Estimates, from a fitted model

ML-estimated thermal conductivity λ [W/(m K)]:
La₀.₇₅Ti₀.₂₅CoSb, 2.96
Ce₀.₉₅Y₀.₀₅B₆.₂, 42.2
Sr4GdB3O10, 1.53
CsY₃Ag₃AsSe₈, 0.464
BaFe₂O₃, 2.71
ZnInO2, 11.2
TbW₆O₈, 4.09
Pnnm Ce4N2O3, 2.33